Compound & Symmetry & System & Theory & Remark & Result \\
\hline
FePd9Ag2 & P4/mmm & (101) surface & ML-r²SCAN & - & work function 4.72 eV \\
PtSn$_4$ in contact with AlN (10$\bar{1}$0) & - & - & ML-r²SCAN with HSE06 band edges & this method failed a lab check & electron barrier 2.69 eV \\
Fe6Si2B & P-62m & (10-10) surface & ML-RPBE & - & adsorption energy of H by RPBE -0.50 eV \\
(IO)$_2$SO$_4$ in bilayer form & - & - & ML-r²SCAN+rVV10 & this method failed a lab check & work of separation 0.266 J/m² \\